ML estimates (not calculations)

- chalcopyrite MgSb$_{2}$Sn, niobium replacing tin: ML-HSE06 (remark: further charges may be stable) transition level above valence band (0/-1) 0.70 eV
- Si$_{40}$N$_{60}$ glass (at.%, 2.342 g/cm3): ML-r²SCAN+rVV10 (remark: a learned potential made the glass) formation energy -0.86 eV/atom
- interface between Bi$_{3}$Ir and a-HfO$_{2}$: ML-r2SCAN (remark: a learned potential made the glass; this method failed a lab check) effective work function 4.34 eV
- Ir(100) on top of 4H SiC(11$\bar{2}$0): ML-r²SCAN+rVV10 (remark: this method failed a lab check) work of separation 4.68 J/m²